These calculated values have been blurred a little, so none is exact.

Evaluating the transition level above valence band (0/-1) for a pair made of tin at the gallium position and lithium at the gallium position in GaN with approximate DFT-HSE06 gives about 1.30 eV.
Using approximate PBE0, we find that the transition level above valence band (+4/+2) for a pair made of magnesium at the hafnium position and carbon at the oxygen position in ordered Hf0.5Zr0.5O2 (#7, atomically ordered alloy) (remark: the host may rearrange around C_O–Mg_Hf(+4); C_O–Mg_Hf(+4) may not be converged) is about 2.7 eV.
Note on a pair made of the hydrogen interstitial and titanium at the silicon position in β-Si3N4 (remark: some electrons of Ti_Si–H_i(-3) may be the host's own): transition level above valence band (-2/-3) with approximate DFT-r2SCAN is about 4.76 eV.
For Ca on Ga's site next to a vacancy of Ga in wurtzite GaN (P63mc) (remark: the host may rearrange around Ca_Ga–v_Ga(-1); Ca_Ga–v_Ga can rearrange into a lower defect), the transition level above valence band (-1/-3) expected from approximate DFT-r2SCAN is 1.1 eV.
Checked the approximate DFT-HSE06 transition level above valence band (+2/+1) for the manganese interstitial in Si and got 0.27 eV.
The approximate PBE0 value of the transition level above valence band (0/-2) for F on O's site next to interstitial H in α-quartz GeO2 (P3121) (remark: F_O–H_i(-2) has rearranged away from the named sites; the host may rearrange around F_O–H_i(-2); at or just beyond a band edge in HSE06) is about 5.48 eV.
Based on approximate DFT-HSE06, the transition level above valence band (+2/0) for a pair made of germanium at the lanthanum position and fluorine at the oxygen position in hexagonal La2O3 is estimated at about 3.54 eV.
Approximate DFT-r2SCAN puts the transition level above valence band (+2/+1) for a vacancy of Zr next to interstitial H in HfZrO4 (Pc, an ordered alloy) (remark: the host may rearrange around v_Zr–H_i(+2); a lower state of v_Zr–H_i(+2) may be missing; the host may rearrange around v_Zr–H_i(+1)) at about -0.21 eV.
When a pair made of fluorine at the oxygen position and carbon at the oxygen position in polar orthorhombic HfO2 (#29) is treated with approximate DFT-r2SCAN, the transition level above valence band (-1/-3) is about 5.65 eV.
The entry for C on O's site next to Ti on Hf's site in monoclinic HfO2 (P21/c) (remark: some electrons of C_O–Ti_Hf(-3) may be the host's own) records the approximate PBE0 transition level above valence band (-2/-3) as 5.41 eV.
